Provenance: each value below was estimated by a machine-learned model emulating the named method, and none was calculated or measured. Some random noise has been added.

The short answer is that the ML-r²SCAN+rVV10 film-substrate work of separation (including relaxation, with the impurity remaining on the surface where it is more stable) for the Nb(110)/ZrO2(210) (polar orthorhombic hafnia type) interface after the addition of 8.6e14 atoms/cm² of boron (remark: this method failed a lab check: a work of adhesion's change between two substrates) is about 2.01 J m-2.
Density functional theory with ML-r²SCAN+rVV10 puts the separation energy per unit area (after relaxation, impurity kept on the side that minimizes the energy) for Co2Si-structured Ni2Si(210) coated with CuZn(110), with boron at an areal density of 7.3 nm^-2 at the boundary (remark: this method has passed no lab check, and failed one on pairs that react) at about 2.67 J m-2.
The ML-r²SCAN work of adhesion (energy per area to part the interface into relaxed surfaces, leaving the impurity where the energy is lower) for the Ta(110)/N-ended ε-Fe2N-structured Ta2N(-12-11) interface after the addition of an amount of sulfur equivalent to 1/2 ML (remark: not checked against measurements) is 1.37 J m-2.
The value we adopt for the ML-r²SCAN separation energy per unit area (after relaxation, impurity kept on the side that minimizes the energy) of an interface holding boron at 0.91 monolayer coverage between Ta(110) and wurtzite-structured AlN(11-20) (remark: not checked against measurements) is about 2.23 J m-2.
When an overlayer of Nb(110) on lithium niobate-structured LiTaO3(10-10) with hydrogen impurities at 1.1e15 cm⁻² at the buried interface (remark: not checked against measurements) is treated with ML-r²SCAN, the film-substrate work of separation (including relaxation, with the impurity remaining on the surface where it is more stable) is 0.77 J m-2.
